Machine-learning estimates.

Y₂(TiN₂)₃ (101̄1) (R3̄c), from the bulk band edges by ML-hybrid DFT (HSE06) -> ionization energy 4.78 eV
LiAl3SnSb2 (Imm2), (101) surface, from the bulk band edges by ML-r2SCAN+rVV10 -> ionization energy 4.51 eV
GdMnSbO₆ (112̄0) (P312), from the bulk band edges by ML-hybrid DFT (HSE06) -> ionization energy 8.42 eV
AcNb₃O₉ (221̄) (C2/m), from the bulk band edges by ML-DFT (r2SCAN) -> ionization energy 6.66 eV
MgHg₂CdSe₄ (101) (I4̄2m), from the bulk band edges by ML-r2SCAN+rVV10 -> ionization energy 6.04 eV
RhNiMo₂O₈ (0001) (P3̄m1), from the bulk band edges by ML-hybrid DFT (HSE06) -> ionization energy 7.21 eV
Ba₃AsSb (100) (C2/m), from the bulk band edges by ML-r2SCAN+rVV10 -> ionization energy 3.04 eV
SrTe₃ (100) (P4̄2₁m), from the bulk band edges by ML-r2SCAN+rVV10 -> ionization energy 5.58 eV
La₂GaBiO₆ (010) (P2₁/c), from the bulk band edges by ML-hybrid DFT (HSE06) -> ionization energy 5.55 eV
LaYO₃ (121) (P2₁/m), from the bulk band edges by ML-r2SCAN+U -> ionization energy 5.56 eV
Cu₂ZrTe₃ (101) (P1), from the bulk band edges by ML-DFT (r2SCAN) -> ionization energy 4.62 eV
LaVO₄ (111̄) (P2/c), from the bulk band edges by ML-DFT (r2SCAN) -> ionization energy 7.15 eV
BaSbTe2F (P-1), (012) surface, from the bulk band edges by ML-r2SCAN+rVV10 -> ionization energy 4.91 eV
RbLaNbPO₇ (012) (P2₁/c), from the bulk band edges by ML-DFT (r2SCAN) -> ionization energy 6.86 eV
Ca₄PNSe (001) (I4mm), from the bulk band edges by ML-DFT (r2SCAN) -> ionization energy 3.30 eV
SrO3 (Aea2), (100) surface, from the bulk band edges by ML-hybrid DFT (HSE06) -> ionization energy 5.27 eV
Sr2Sn3O8 (C2/m), (110) surface, from the bulk band edges by ML-hybrid DFT (HSE06) -> ionization energy 6.95 eV
Mg₂O₂ (101̄) (C2/m), from the bulk band edges by ML-DFT (r2SCAN) -> ionization energy 5.30 eV
RbTbO2 (R-3m), (10-14) surface, from the bulk band edges by ML-r2SCAN+rVV10 (remark: 4f levels left out) -> ionization energy 4.01 eV
Hg2Al3O8 (P-1), (001) surface, from the bulk band edges by ML-r2SCAN+U -> ionization energy 6.33 eV
MnAlF₅ (110) (Cmcm), from the bulk band edges by ML-hybrid DFT (HSE06) -> ionization energy 8.03 eV
BaBeO₂ (100) (P2₁), from the bulk band edges by ML-DFT (r2SCAN) -> ionization energy 4.34 eV
BeCN₂ (100) (I4̄2d), from the bulk band edges by ML-DFT (r2SCAN) -> ionization energy 6.95 eV
Er₉Mn₃ZnGa₁₅S₈O₃₆ (110) (Iba2), from the bulk band edges by ML-hybrid DFT (HSE06) (remark: 4f levels left out) -> ionization energy 5.80 eV